Estimated by a model fitted to DFT

* F-43m InP(100) covered by P4/nmm CuMnAs(001): surrogate r²SCAN+rVV10 (remark: this method failed a lab check: work of separation) interface separation energy 2.26 J/m2